Estimates, from a fitted model

Columns: ML-estimated highest optical phonon frequency [cm^-1]; ML-estimated Young modulus [GPa]
NiBa3Ti4O12 (space group Im-3) 797 173
KLaRu2O6 711 161
LiVOF4 991 43.1
Cu2FeO4 644 128
CaIr0.14Pt0.86O3 663 171
Ga2BiSr3Na3O9 691 93
Fe3OF2 480 107
Co2SiB2O7 1297 193
Co0.96Ni0.04Cr2O4 686 201
Si0.948Mn0.0019Al0.0621O2H0.018 1255 112
SnCrKO4 759 124
CdCs4Sb2 211 13.3
Ta0.91Sc0.09Al3 368 235
MoSeS6 548 26.3
GaRb2SO4F3 1202 43.3
La3WBr3O6 759 101
BaRh3N (space group Pm-3m) 477 136
PCrS3 553 57
Li0.95Ta0.25Nb0.75Mn0.025O3 889 171
NdMn0.9Mg0.1O3 (space group #62) 632 171
CsNiO2 (space group R-3m) 721 54
SnCoGd2O6 661 182
Zr3La2Rb2O10 (space group #139) 758 153
YbKCs2F6 433 51